ML-r2SCAN predicts that Pb3(SeO3)2I2 (I-42d) has an estimated E_gap of 3.26 eV.

ML-r²SCAN+U predicts that Ca3Cd3FeCo3O12 (P1) has an estimated E_gap of 1.35 eV.

ML-r²SCAN+rVV10 predicts that MgCu2Sb2 (P-4m2) has an estimated E_gap of 0.00 eV.

ML-r2SCAN gives Ba3B2 (P63/mcm) an estimated E_gap of 0.00 eV.